| Formula | Symmetry | Functional | Bulk modulus [GPa] |
|---|---|---|---|
| Ca₆N₃HBr₂ | P3̄m1 | ML-r2SCAN | 60 |